Within ML-r2SCAN+rVV10 with HSE06 band edges, silver incorporated on the cadmium sublattice (AgCd) in CdGa4Sb4Se in R3m, no. 160 (remark: further charges may be stable) is found to have a transition level above valence band (0/-1) of 0.00 eV. Al4SiO8 in P-4m2, no. 115 (at T = 300 K) was studied in ML-DFT-r2SCAN, where its isotopically pure lattice thermal conductivity equals 36 W/(m K). tricalcium arsenate (Ca3(AsO4)2) in Pm, no. 6 was studied in ML-DFT-r2SCAN, where its static permittivity equals 11.0. Within ML-DFT-HSE06, oxygen incorporated on the barium sublattice (OBa) in Ba2Mg3F10 in C2/m, no. 12 (remark: further charges may be stable) is found to have a transition level above valence band (0/-1) of 4.56 eV. Li2La3NbO11 in C222_1, no. 20 (at T = 300 K) was studied in ML-DFT-r2SCAN, where its isotopically pure lattice thermal conductivity equals 1.90 W/(m K). A (100)-oriented surface of cubic barium thorate was studied in an ML model of the study of adsorption in HSE06+D4 (starting from r2SCAN's structures), where its adsorption energy of F by HSE06+D4 equals -0.10 eV. Within ML-r2SCAN+rVV10, a neutral selenium monovacancy (VSe) in LuCdAsSe in P3m1, no. 156 (in the selenium-rich limit) is found to have a defect formation energy of 3.53 eV. Within ML-r2SCAN+rVV10 with HSE06 band edges, Fm-3m TiN(100) on C2/c Bi2Ti4O11(100) (remark: this method failed a lab check) is found to have an electron barrier of 0.34 eV. Ir3Si4 (100) (Pnma) on Si (100) (Fd-3m), lattice match 3 was studied in ML-r2SCAN+rVV10 (remark: this method failed a lab check), where its work of separation equals 2.80 J/m². Within ML-r2SCAN with hybrid band edges, the a-B0.7Hf0.3O1.65/1L MoS2 interface (remark: a learned potential made the glass; this method failed a lab check) is found to have an electron barrier of 2.84 eV. BiAlTeS2 in Cmc2_1, no. 36 was studied in ML-HSE06+D3, where its estimated band gap equals 1.96 eV. monolayer antimonene on Nb(110) was studied in ML-r2SCAN+rVV10 with HSE06 band edges (remark: this method failed a lab check), where its electron barrier equals 0.76 eV.